# Estimates from a network trained on simulations

[ML-RPBE] Mg3Zn13 (Amm2), (110) surface: RPBE adsorption energy of N = 0.4 eV
[ML-HSE06 + spin-orbit coupling] In0.3125Ga0.6875Sb/Al0.75Ga0.25As0.5Sb0.5 heterojunction, pseudomorphic on GaAs(001) (remark: this method failed a lab check): barrier height for electrons going from In0.3125Ga0.6875Sb to Al0.75Ga0.25As0.5Sb0.5 = 0.2 eV
[ML-r²SCAN with hybrid band edges] amorphous Y0.8B0.2O0.6N0.6 on Si3Ge (remark: a learned potential made the glass; this method failed a lab check): conduction band offset (CBO, Y0.8B0.2O0.6N0.6 relative to Si3Ge) = 1.2 eV
[ML-r2SCAN] rhombohedral LiSr3BiO6 (R-3c): electronic contribution to the dielectric constant = 3.8